Sc4AlIn8AsC8 in P-6m2 by ML-DFT (r2SCAN) → estimated band gap 0.00 eV